# Properties predicted by machine learning for real and hypothetical materials (not calculations)

formula & symmetry & theory & estimated band gap [eV] \\
\hline
Cs₂LiCrH₆ & P3̄m1 & ML-DFT-HSE06 & 4.8 \\
AgCo₂Se₃ & Cmcm & ML-DFT-HSE06 & 0.0 \\